Estimated by a model fitted to DFT

- P6/mmm VB2(10-11) on Fm-3m Fe3Al(110): estimated r2SCAN+rVV10 work of separation per unit area 4.63 J m-2
- P21/m HfSe3(10-1) on F-43m InAs(110): estimated r2SCAN+rVV10 work of separation per unit area 0.49 J m-2
- fcc Au (111)/NaCl-type NdSb (100): estimated r2SCAN+rVV10 work of separation per unit area 1.61 J m-2
- β-YSF (101̄0)/trigonal La₂O₂Se (011̄1): estimated r2SCAN+rVV10 work of separation per unit area 0.67 J m-2